Properties predicted by machine learning for real and hypothetical materials

When the GaAs0.5625Sb0.4375/In0.25Al0.4375Ga0.3125As heterojunction (substrate: AlAs0.125P0.875(001)) is calculated with ML-HSE06 + spin-orbit coupling (remark: this method failed a lab check), the valence band step from In0.25Al0.4375Ga0.3125As to GaAs0.5625Sb0.4375 is 0.79 eV.
We ran an ML model of a dielectric-dependent hybrid + spin-orbit coupling on the β-Al1.25In0.25Ga0.5O3/β-Al1.5Ga0.5O3 heterojunction (substrate: β-Ga2O3(−201)) (remark: this method failed a lab check) and found that its valence band step from β-Al1.5Ga0.5O3 to β-Al1.25In0.25Ga0.5O3 is 0.26 eV.
When tetragonal Ru2GaAlGe (space group I4mm) is calculated with ML-r²SCAN-L, the ΔEf is -0.47 eV per atom.
We ran ML-r²SCAN+rVV10 on the Cr3C2(101)/CuGaSe2(101) interface, coincidence cell 2 (remark: this method failed a lab check) and found that its work of separation per unit area is 2.06 J/m2.